Rough figures, taken from calculations and perturbed at random

Task: estimate the approximate HSE06 result for In on the Si sublattice directly beside Pt substituting for Si in c-Si.
Answer: binding energy for In_Si(0) + Pt_Si(+1) → In_Si–Pt_Si(+1) 1.18 eV

Q: What does approximate HSE06 give for the Al_Si-H_i complex in 4H-SiC in P63mc?
A: The charge-neutral pair binding energy is 3.69 eV.

Q: What does approximate HSE06 give for Mg in place of one Si atom beside substitutional Al on the Si sublattice in α-quartz SiO2 in P3221 (remark: the host may rearrange around Al_Si–Mg_Si(0); the host may rearrange around Mg_Si(0))?
A: The binding energy (positive if they attract) (between neutral defects) is 2.46 eV.

Task: estimate the approximate HSE06 result for a complex of a N_O substitution and substitutional N on the O sublattice in crystalline InGaZnO4, with Ga and Zn ordered in rows.
Answer: complex binding energy with E_F at the conduction band's bottom -0.3 eV

Task: estimate the approximate HSE06 result for La on the Hf site next to a Li_i interstitial in monoclinic HfO2.
Answer: pair binding energy for a Fermi level at mid-gap 0.38 eV

Q: What does approximate HSE06 give for carbon substituting for oxygen paired with zirconium at an aluminum site in α-Al2O3 in R-3c (remark: C_O–Zr_Al(-3) has rearranged away from the named sites; the host may rearrange around C_O–Zr_Al(-3))?
A: The complex binding energy, C_O(-2) + Zr_Al(-1) → C_O–Zr_Al(-3) is -0.13 eV.

Q: What does approximate HSE06 give for a nearest-neighbor pair of a H interstitial and C substituting for O in β-Ga2O3?
A: The stabilization energy of the pair in C_O(-2) + H_i(+1) → C_O–H_i(-1) is 2.81 eV.

Q: What does approximate HSE06 give for B on Ga's site next to In on Ga's site in zinc-blende GaAs?
A: The equilibrium binding energy at the conduction band's bottom is -0.04 eV.

Task: estimate the approximate HSE06 result for a nearest-neighbor pair of La substituting for Zr and Al in place of one Zr atom in monoclinic ZrO2.
Answer: binding energy (positive if they attract) (Al_Zr(-1) + La_Zr(-1) → Al_Zr–La_Zr(-2)) 0.16 eV

Task: estimate the approximate HSE06 result for W in place of one Mo atom next to interstitial H in bulk 2H-MoS2.
Answer: binding energy (positive if they attract) (Fermi level at the valence band's top) -0.46 eV

Q: What does approximate HSE06 give for the first-neighbour pair formed by Ca substituting for Ga and Be at a site normally held by Ga in wurtzite GaN in P63mc?
A: The binding energy associated with Be_Ga(-1) + Ca_Ga(-1) → Be_Ga–Ca_Ga(-2) is -0.17 eV.

Task: estimate the approximate HSE06 result for an As_Ge substitution next to In replacing a Ge atom in germanium.
Answer: binding energy (positive if they attract) (Fermi level at the valence band's top) 0.46 eV

Task: estimate the approximate HSE06 result for the nearest-neighbour pair of the O vacancy and C on the N sublattice in Si2N2O in Cmc21.
Answer: binding energy for C_N(0) + v_O(+2) → C_N–v_O(+2) 0.36 eV

Q: What does approximate HSE06 give for the Zr_Sc-V_O pair in bixbyite Sc2O3?
A: The binding energy (attraction positive) for Zr_Sc(-1) + v_O(-1) → Zr_Sc–v_O(-2) is 0.33 eV.

Task: estimate the approximate HSE06 result for Li on Al's site next to Y on Al's site in wurtzite AlN (remark: the host may rearrange around Li_Al–Y_Al(+2)).
Answer: fixed-charge binding energy (q = +2) 0.66 eV

Task: estimate the approximate HSE06 result for the nearest-neighbour configuration of the Ta_Hf substitutional defect and the V_Zr defect in HfZrO4 in Pc (an ordered alloy) (remark: Ta_Hf–v_Zr can rearrange into a lower defect; v_Zr can rearrange into a lower defect).
Answer: fixed-charge binding energy for Ta_Hf(0) + v_Zr(-4) → Ta_Hf–v_Zr(-4) 0.23 eV